# Predictions of a model fitted to DFT for materials that may not exist

compound & space group & theory & formation energy per atom [eV per atom] \\
\hline
PdU3O9 & Cmmm & ML-r2SCAN+U & -2.9 \\